Pb<sub>2</sub>Nb<sub>2</sub>O<sub>7</sub> in C2/c, no. 15, (100)-oriented surface by ML-r²SCAN+rVV10 → ionization potential 5.32 eV
K<sub>2</sub>Na<sub>5</sub>Ti<sub>5</sub>Tl<sub>3</sub>O<sub>15</sub> in C2/c, no. 15, (110)-oriented surface, from the bulk band edges by ML-HSE06 hybrid DFT → ionization potential 5.15 eV